Estimates, from a fitted model

# ML-estimated a lattice parameter [nm]; ML-estimated atomic volume Ω [Å³]; ML-estimated bulk modulus B [gigapascals]; ML-estimated ΔH_f [eV/atom]; ML-estimated thermal conductivity k [W/(m K)]
MnTlAs3S5.4Se0.6 (P31c): 0.85 24.2 24 -0.39 0.72
strontium cobalt nickel phosphide (SrCo1.3Ni0.7P2) (I4/mmm): 0.382 16.92 80 -0.8 18.2
Zn2Pr3B2N3 (I4/mmm): 0.391 14.89 120 -1.1 12.8
CsCeTe2 (R-3m): 0.477 42.3 24 -1.7 0.94
neodymium lanthanum zirconium oxide (Nd1.89La0.11Zr2O7) (Fd-3m): 1.10 13.91 170 -3.8 1.83
tin calcium sulfide (Sn0.18Ca0.82S) (Fm-3m): 0.80 23.4 61 -2.0 2.11
LuIn intermetallic (Pm-3m): 0.363 25.2 63 -0.52 29.4
Ag10Zn2Sb4S13 (I-43m): 1.03 21.9 38 -0.29 0.239
LaPdAu2 intermetallic (Fm-3m): 0.571 20.7 100 -0.70 19.8
indium platinum oxide (InPt5O) (P4/mmm): 0.391 14.76 220 -0.47 16.8
potassium zinc vanadium selenide (KZnVSe4) (Fd-3m): 0.89 27.3 19 -0.9 1.03
bismuth iridium niobium oxide (BiIrNbO6) (P-31c): 0.511 12.86 150 -1.7 2.89
LuAlRh2 (Fm-3m): 0.581 15.84 170 -1.0 68
hafnium silver vanadium oxide (HfAgVO) (P4/nmm): 0.395 13.97 160 -1.3 3.52
InFe4P12 (Im-3): 0.79 13.96 150 -0.42 9.6
Cs2KFeF6 (Fm-3m): 0.93 18.53 37 -2.9 1.40